Values estimated by a neural network for known or invented materials (not calculations)

Within ML-DFT (r2SCAN), the (10-1) surface of K2ZnHfSeS3 in P21/c is found to have an ionization potential (IP) of 4.38 eV.
Within ML-DFT (r2SCAN), Ba1 Na1 Nb1 O6 Re1 (001) in P42/mmc is found to have an ionization potential (IP) of 2.45 eV.
Sc2 Se2 Te1 (001) in C2/m was studied in ML-r2SCAN+rVV10, where its ionization potential (IP) equals 5.66 eV.
Within ML-DFT (r2SCAN), the (12-38) surface of NaZn4AuSc2O8 in R-3m is found to have an ionization potential (IP) of 4.60 eV.